Rough figures, taken from calculations and perturbed at random

According to approximate DFT-HSE06, N on O's site next to Y on Zr's site in HfZrO4 (Pc) (an ordered alloy) has a binding energy E_b (isolated defects minus complex) for N_O (q = +4) + Y_Zr (q = -1) ⇌ (N_O-Y_Zr) (q = +3) of 0.7 eV.

At the approximate DFT-HSE06 level, the (Hᵢ–Hf_Ge) defect complex in hexagonal GeO₂ shows a binding energy E_b (isolated defects minus complex) for neutral pair from neutral constituents of -0.07 eV.

At the approximate DFT-HSE06 level, C on N's site next to a vacancy of N in Si2N2O (Cmc21) (remark: C_N–v_N can rearrange into a lower defect; v_N(0) can rearrange into a lower defect; v_N can rearrange into a lower defect) shows a binding energy E_b (isolated defects minus complex) for C_N (q = -1) + V_N (q = 0) ⇌ (C_N-V_N) (q = -1) of 0.42 eV.

According to approximate DFT-HSE06, Mg on Al's site next to a vacancy of O in theta-Al2O3 (C2/m) has a binding energy E_b (isolated defects minus complex) for Mg_Al (q = -1) + V_O (q = 0) ⇌ (Mg_Al-V_O) (q = -1) of 0.58 eV.